Estimated by a model fitted to DFT

compound & space group & case & theory & migration barrier [eV] \\
\hline
monoclinic gallium(III) oxide (Ga2O3) & C2/m & C_i migration, β-phase, doubly positive & surrogate HSE06 & 1.39 \\
cubic gallium(III) arsenide (GaAs) & F-43m & diffusion of Ga-site Mn via Ga vacancies, zinc-blende, singly positive & ML-r2SCAN & 2.18 \\
hexagonal beryllia (BeO) & P63mc & diffusion of Be-site Na via Be vacancies, wurtzite, triply negative & ML-estimated r2SCAN & 2.24 \\
orthorhombic disilicon dinitride oxide (Si2N2O) & Cmc21 & Ru_i migration, orthorhombic, singly positive & ML-estimated r2SCAN & 0.64 \\
cubic carbon (C) & Fd-3m & Be_i migration, diamond-cubic, doubly positive & ML-predicted r2SCAN & 1.12 \\
hexagonal molybdenum disulphide (MoS2) & P63/mmc & Ga_i migration, bulk 2H, singly negative & surrogate r2SCAN & 1.26 \\
cubic zinc sulphide (ZnS) & F-43m & Pd_i migration, zinc-blende, doubly positive & surrogate r2SCAN & 0.84 \\
ZrSiO4 & I41/amd & La migration by the interstitial mechanism, zircon-type, charge +3 & surrogate r2SCAN & 0.61 \\
GaN & P63mc & P migration by the interstitial mechanism, wurtzite, charge +5 & ML-HSE06 & 2.71 \\
CaF2 & Fm-3m & Cl migration by the vacancy mechanism, fluorite-type, on F's site, paired with a vacancy of F, charge +1 & estimated HSE06 & 1.89 \\
hexagonal zinc(II) oxide (ZnO) & P63mc & diffusion of Zn-site Ni via Zn vacancies, wurtzite, net charge 0 & ML-estimated r2SCAN & 1.3 \\
rhombohedral lithium tantalate (LiTaO3) & R3c & Ru_i migration, rhombohedral, singly positive & ML-r2SCAN & 1.77 \\
SnO2 & P42/mnm & W migration by the interstitial mechanism, rutile, charge +4 & surrogate HSE06 & 1.57 \\
Al2O3 & C2/m & Mo migration by the interstitial mechanism, θ-phase, charge +1 & estimated r2SCAN & 0.58 \\
cubic gallium antimonide (GaSb) & F-43m & Ta_i migration, zinc-blende, doubly positive & ML-predicted r2SCAN & 1.61 \\
orthorhombic yttrium trifluoride (YF3) & Pnma & As_i migration, orthorhombic, singly positive & ML-HSE06 & 0.98 \\
cubic silicon (Si) & Fd-3m & diffusion of Si-site Y via Si vacancies, diamond-cubic, singly negative & ML-predicted HSE06 & 2.66 \\
hexagonal tungsten diselenide (WSe2) & P63/mmc & S_i migration, bulk 2H, doubly negative & ML-estimated HSE06 & 1.29 \\
monoclinic ordered Hf0.5Zr0.5O2 & Pc & Ta_i migration, ordered ferroelectric, net charge +5 & ML-r2SCAN & 2.42 \\